Estimates for ideal, clean interfaces

surrogate r2SCAN+rVV10 gives Fm-3m Ag(100) on P-4m2 InGaSb2(100) [zincblende (110)] (remark: this method failed a lab check: work of separation) a work of separation of 1.18 J/m².

surrogate r2SCAN+rVV10 gives cubic Fe3O4 (100) on a hexagonal LaGa2 (10-12) substrate a work of separation of 1.84 J/m².

surrogate r2SCAN+rVV10 gives Pm-3m VTc(100) on Cmcm NiB(010) a work of separation of 5.38 J/m².

surrogate r2SCAN+rVV10 predicts that anti-ThCr2Si2-type Gd2BiO2 (101) on a trigonal TiS2 (0001) substrate (remark: this method failed a lab check: work of separation) has a work of separation of 1.16 J/m².

surrogate r2SCAN+rVV10 predicts that R-3m Bi(0001) on I4/mmm Pr2O2Te(101) (remark: this method failed a lab check: work of separation) has a work of separation of 0.43 J/m².

surrogate r2SCAN+rVV10 predicts that tetragonal BaNb7O9 (001) on a C15 MgCu2 (100) substrate has a work of separation of 1.77 J/m².

surrogate r2SCAN+rVV10 gives rhombohedral CsICl2 (11-20) on a monoclinic In2Ge2O7 (111) substrate a work of separation of 0.37 J/m².

surrogate r2SCAN+rVV10 predicts that Pnma PrScO3(100) on R-3m KPrTe2(10-14) has a work of separation of 0.71 J/m².